Calculated results with some random noise added

α-Al2O3, nearest-neighbor pair of a titanium atom occupying an aluminum site and substitutional calcium on the aluminum sublattice; approximate HSE06; +2/+1 level, VBM-referenced: 0.36 eV
zinc-blende GaAs, H atom at an interstitial site beside a H atom at an interstitial site; approximate HSE06; equilibrium binding energy at the conduction band's bottom: 1.61 eV
monoclinic HfO2, La_Hf substitutional defect adjacent to Ca substituting for Hf; approximate HSE06 (remark: the host may rearrange around Ca_Hf–La_Hf(-1)); -1/-3 thermodynamic level below the CBM: 3.64 eV
SiC, -1 state of diffusing P interstitials, 4H; approximate r2SCAN; energy barrier for diffusion (excluding formation) (within the (0 0 1) plane): 1.35 eV
w-AlN, 1NN complex of Y occupying one Al site with a single Ga atom replacing Al; approximate HSE06; association energy for Ga_Al(0) + Y_Al(+1) → Ga_Al–Y_Al(+1): 0.26 eV
InGaZnO4 (P2/m), Sn on In's site next to a vacancy of In, an ordered alloy; approximate HSE06; association energy for Sn_In(+1) + v_In(-3) → Sn_In–v_In(-2): 1.31 eV
wurtzite GaN (P63mc), single Ca atom replacing Ga and a single Zn atom replacing Ga on neighbouring sites; approximate HSE06; association energy for Ca_Ga(-1) + Zn_Ga(-1) → Ca_Ga–Zn_Ga(-2): -0.62 eV
alpha-quartz SiO2, extra, interstitial copper atom; approximate HSE06 (remark: the host may rearrange around Cu_i(-1)); transition level above valence band (+1/-1): 5.85 eV
periclase (MgO), Ga on Mg's site next to interstitial H; approximate HSE06; ε(+2/0) − E_V: 4.31 eV
HfZrO4 (Pc), Al-on-Zr substitution with the C_O substitutional defect as its nearest neighbour, an ordered alloy; approximate HSE06; transition level above valence band (+3/0): 3.45 eV
c-Si, 1NN complex of one As atom in place of a host Si atom with N at an interstitial site; approximate HSE06; ε(+2/0) referenced to the valence band edge: 0.43 eV
Si2N2O, interstitial As atoms, q = +1, orthorhombic; approximate r2SCAN (remark: At the highest saddle the closed shell isn't the lowest electronic state; If the spin changes on the way, to 2 unpaired electrons, the barrier in r2SCAN could be as low as 0.53 eV; If the spin changes on the way, to 2 unpaired electrons, the barrier in HSE06 could be as low as 0.58 eV); rate-limiting migration barrier (along [0 0 1]): 0.83 eV
zircon-type HfSiO4, Ti_Hf substitution paired with a Hf vacancy; approximate HSE06 (remark: the host may rearrange around Ti_Hf–v_Hf(+1)); transition level below conduction band (+1/0): 6.65 eV
bulk 2H-MoS2, V_Mo defect next to Ti at a site normally held by Mo; approximate HSE06; 0/-1 level relative to the VBM: 0.21 eV
m-ZrO2, Ca_Zr-Sc_Zr pair; approximate HSE06 (remark: the host may rearrange around Ca_Zr–Sc_Zr(0); the host may rearrange around Ca_Zr(0)); binding energy (positive if they attract) (Ca_Zr(0) + Sc_Zr(0) → Ca_Zr–Sc_Zr(0)): 0.63 eV
wurtzite BeO, Si in interstitial configuration with charge +4; approximate r2SCAN (remark: In r2SCAN another form that isn't compact lies up to 0.5 eV below the one that the barrier counts from); migration energy (within the (0 0 1) plane): 2.74 eV
zinc-blende SiGe, nearest-neighbor pair of an extra, interstitial hydrogen atom and a Sn_Ge substitution, an ordered alloy; approximate HSE06 (remark: Sn_Ge(0) can rearrange into a lower defect); energy gain upon Sn_Ge(0) + H_i(-1) → Sn_Ge–H_i(-1): 0.08 eV
Y2O3, diffusing Cu interstitials, q = +1, bixbyite; approximate r2SCAN (remark: The test that the top is a first-order saddle didn't settle); migration barrier (in all three dimensions): 0.72 eV
bixbyite In2O3, Hf on In's site next to Mg on In's site; approximate HSE06; association energy for Hf_In(+1) + Mg_In(-1) → Hf_In–Mg_In(0): 0.54 eV
β-Ga2O3, Li at a Ga site beside Li in place of one Ga atom; approximate HSE06 (remark: the host may rearrange around Li_Ga–Li_Ga(+2); the host may rearrange around Li_Ga–Li_Ga(+1)); transition level for +2/+1 relative to the VBM: 0.8 eV